Machine-learning estimates, not calculations

Calculations on a complex of an O atom occupying a N lattice site and a Nb atom occupying a Si lattice site in β-Si3N4 in P63/m with ML-predicted HSE06 (remark: shallow levels aren't counted) yield a transition level ε(+1/0) measured from the VBM of 3.02 eV.
Calculations on Mo on Ga's site next to Zn on Ga's site in β-Ga2O3 in C2/m with ML-predicted HSE06 (remark: shallow levels aren't counted) yield a transition level ε(+2/+1) measured from the VBM of 1.75 eV.
With ML-predicted HSE06, we obtain for a complex of a Ni atom occupying a Sr lattice site and a Be atom occupying a Sr lattice site in tetragonal SrTiO3 (remark: shallow levels aren't counted) a transition level ε(+3/+2) measured from the VBM of 0.38 eV.
With ML-predicted HSE06, we obtain for Al on Hf's site next to Sr on Hf's site in HfZrO4 in Pc (an ordered alloy) (remark: shallow levels aren't counted) a transition level ε(0/-1) measured from the VBM of 1.03 eV.